Values estimated by a neural network for possibly hypothetical materials

With ML-r²SCAN+rVV10, we obtain for amorphous Hf57Zr27Ta16 oxide (remark: a learned potential made the glass) a Young's modulus E of 139 GPa.
Calculations on amorphous Ga23As31Se26Te20 with ML-r²SCAN+rVV10 (remark: a learned potential made the glass) yield a Young's modulus E of 28 GPa.
With ML-r²SCAN+rVV10, we obtain for a-Si-La-Ca-O (cation ratio Si:La:Ca = 60:23:17) (remark: a learned potential made the glass) a Young's modulus E of 72 GPa.
Calculations on amorphous In21Se55S24 with ML-r²SCAN+rVV10 (remark: a learned potential made the glass) yield a Young's modulus E of 22 GPa.
With ML-r²SCAN+rVV10, we obtain for amorphous strontia (remark: a learned potential made the glass) a Young's modulus E of 52 GPa.
With ML-r²SCAN+rVV10, we obtain for a-Al36La9O29.7N25.3 (remark: a learned potential made the glass) a Young's modulus E of 146 GPa.
With ML-r²SCAN+rVV10, we obtain for a-Te-Se-Si (24 at.% Se and 9 at.% Si, balance Te) (remark: a learned potential made the glass) a Young's modulus E of 17 GPa.
Calculations on a-Se-Sb-As (19 at.% Sb and 18 at.% As, balance Se) with ML-r²SCAN+rVV10 (remark: a learned potential made the glass) yield a Young's modulus E of 17 GPa.
With ML-r²SCAN+rVV10, we obtain for a-Te-Sb-Se (10 at.% Sb and 9 at.% Se, balance Te) (remark: a learned potential made the glass) a Young's modulus E of 19 GPa.
Calculations on a-Al-W-Hf-O (cation ratio Al:W:Hf = 42:32:26) with ML-r²SCAN+rVV10 (remark: a learned potential made the glass) yield a Young's modulus E of 84 GPa.
Calculations on a-Al-Ti-O (cation ratio Al:Ti = 64:36) with ML-r²SCAN+rVV10 (remark: a learned potential made the glass) yield a Young's modulus E of 148 GPa.
With ML-r²SCAN+rVV10, we obtain for a-B-Al (45 at.% Al, balance B, density 2.267 g/cm³) (remark: a learned potential made the glass) a Young's modulus E of 179 GPa.
With ML-r2SCAN, we obtain for Co-Ta-Fe-Nb metallic glass (25 at.% Ta, 13 at.% Fe and 10 at.% Nb, balance Co) (remark: a learned potential made the glass; the modulus is about 15% above a fully relaxed glass's) a Young's modulus E of 159 GPa.
Calculations on a-Te-Ge-Sb (34 at.% Ge and 25 at.% Sb, balance Te) with ML-r²SCAN+rVV10 (remark: a learned potential made the glass) yield a Young's modulus E of 30 GPa.
Calculations on a-C-H-Zr (17 at.% H and 6 at.% Zr, balance C, density 2.087 g/cm³) with ML-r²SCAN+rVV10 (remark: a learned potential made the glass) yield a Young's modulus E of 194 GPa.
Calculations on amorphous In80Fe15Mg5 oxide with ML-r²SCAN+rVV10 (remark: a learned potential made the glass) yield a Young's modulus E of 109 GPa.
Calculations on amorphous Fe62B25Ga13 with ML-r2SCAN (remark: a learned potential made the glass; the modulus is about 15% above a fully relaxed glass's) yield a Young's modulus E of 167 GPa.
Calculations on a-C:H (31 at.% H, density 2.661 g/cm³) with ML-r²SCAN+rVV10 (remark: a learned potential made the glass) yield a Young's modulus E of 489 GPa.
With ML-r²SCAN+rVV10, we obtain for amorphous Sn22Si38Te40 (remark: a learned potential made the glass) a Young's modulus E of 33 GPa.
With ML-r²SCAN+rVV10, we obtain for a-Si-Al-Ti-O (cation ratio Si:Al:Ti = 67:23:10) (remark: a learned potential made the glass) a Young's modulus E of 73 GPa.
Calculations on amorphous Mo65P30Na5 oxide with ML-r²SCAN+rVV10 (remark: a learned potential made the glass) yield a Young's modulus E of 42 GPa.
Calculations on a-C-N-Si-Nb (23 at.% N, 14 at.% Si and 8 at.% Nb, balance C, density 2.898 g/cm³) with ML-r²SCAN+rVV10 (remark: a learned potential made the glass) yield a Young's modulus E of 322 GPa.
With ML-r²SCAN+rVV10, we obtain for a-W-Ti-Mg-O (cation ratio W:Ti:Mg = 54:27:19) (remark: a learned potential made the glass) a Young's modulus E of 56 GPa.
Calculations on amorphous Al39Hf32Si29 oxide with ML-r²SCAN+rVV10 (remark: a learned potential made the glass) yield a Young's modulus E of 116 GPa.